formula  symmetry  case  theory  remark  result
Sm2Ga3Ge  Pmm2  -  ML-r2SCAN+rVV10  4f levels left out  predicted energy band gap 0.00 eV
L12 Mg3Sn  -  (111) facet  ML-DFT (r2SCAN)  -  work function φ 3.83 eV
Sr2SnO(AsO4)2  Cc  -  ML-DFT (r2SCAN)  -  bulk modulus 84 GPa
a-Zn37Hf8.7O54.3  -  -  ML-r2SCAN+rVV10  a learned potential made the glass  Young's modulus (Y) 98 GPa
W5Se9O6  Pnma  -  ML-r2SCAN+rVV10  without LO-TO splitting  highest optical phonon frequency at Γ 806 cm-1
NiV on amorphous ZrO2  -  -  ML-DFT (r2SCAN)  a learned potential made the glass  ideal work of separation with unrelaxed surfaces 3.00 J m-2
Nb5O7  Pmm2  (010) facet  ML-r2SCAN+rVV10  -  work function φ 4.94 eV
Ba5Sr6Ca3Mg10Te8O16  P-1  -  ML-r2SCAN+rVV10  -  electron effective mass m* 0.61 mₑ
CrCo4Ir6Pd18Rh3  P4mm  -  ML-DFT (r2SCAN)  -  E_form 0.03 eV per atom
YIr2MgAs  P4/nmm  -  ML-DFT (r2SCAN)  -  predicted energy band gap 0.00 eV
KLa2Se3  P-3m1  (11-20) surface  ML-DFT (r2SCAN)  -  work function φ 2.53 eV
a-GaAsSbSe (atomic ratio Ga:As:Sb:Se = 20:11:14:55)  -  -  ML-r2SCAN with HSE06's shift  a learned potential made the glass; this method failed a lab check  predicted optical band gap E_g from the Tauc plot 1.45 eV
BaPt2Sn2  P21/m  (10-1) facet  ML-RPBE  -  DFT-RPBE adsorption energy E_ads of S -1.10 eV
Pb(001) in contact with LaOBr(001) (matlockite type)  -  -  ML-r2SCAN+rVV10 with HSE06 band edges  -  Schottky barrier Φ_n 1.29 eV
rhombohedral ZnPtF6(01-12)/HfO2(001) (Pbca) heterojunction  -  -  ML-r2SCAN+rVV10 with HSE06 band edges  -  valence band offset (film relative to the substrate) -0.29 eV
Bi16CrPb15O56  P-1  -  ML-hybrid DFT (HSE06)  -  predicted energy band gap 1.26 eV
amorphous C91Zn9 oxide  -  -  ML-r2SCAN+rVV10  a learned potential made the glass  E_form -2.07 eV per atom
CdSe1−xTex (x = 0.4375)/ZnxCd1−xTe (x = 0.1875) (substrate: CdTe(110))  -  -  ML-HSE06 with spin–orbit coupling  this method failed a lab check  valence band offset (first layer relative to the second layer) -0.23 eV
Cs16Ag8Bi7ICl48  I4/m  -  ML-HSEsol  -  predicted energy band gap 0.59 eV
Na2Sr4CeNb6F28  R-3  (11-23) surface  ML-r2SCAN+rVV10  -  ionization energy 3.64 eV
ZnCuNi10Pt16  P4/nmm  -  ML-DFT (r2SCAN)  -  plasma frequency 5.37 eV
Ac2Pt2S  P-3m1  neutral sulfur-site vacancy (V_S), in the sulfur-rich limit  ML-DFT (r2SCAN)  -  E_form 4.63 eV
Tl(0001) in contact with BN(110) (zinc blende structure)  -  -  ML-r2SCAN+rVV10 with HSE06 band edges  -  Schottky barrier Φ_n 1.74 eV
AcTh7Sc7UO8  C2/m  (11-1) facet  ML-DFT (r2SCAN)  -  work function φ 2.87 eV
SrPd12Ge6  R-3m  -  ML-DFT (r2SCAN)  -  plasma frequency 3.18 eV
a-Si22.7Mg8.9Sc5.6O62.8  -  -  ML-DFT (r2SCAN)  a learned potential made the glass  predicted E_gap (incl. tail states) 4.34 eV
Pd  Fm-3m  ruthenium dissolved at low concentration  ML-DFT (r2SCAN)  -  solution enthalpy referenced to the pure solute element 0.49 eV
AlGeP  R3m  -  ML-hybrid DFT (HSE06)  -  E_form -0.40 eV per atom
HgCd3S4  Pmn21  lithium dopant on a mercury site (Li_Hg)  an ML model of the study of a defect (r2SCAN, against HSE06's band edges, with one trapped carrier's self-interaction removed)  further charges may be stable  E_f(defect) at E_F = (E_V + E_C)/2 for the most favorable chemical potentials 0.33 eV
Na5Fe2F12  C2/m  -  ML-hybrid DFT (HSE06)  -  predicted energy band gap 1.50 eV
NiAl(110) on Si-ended Mo3Si(110) (A15 structure)  -  -  ML-r2SCAN+rVV10  this method failed a lab check  interface separation energy 3.15 J m-2
film of tetragonal TaMoN(001) on rhombohedral Bi2GeTe4(0001)  -  -  ML-r2SCAN+rVV10  this method failed a lab check  work of separation per unit area 0.78 J m-2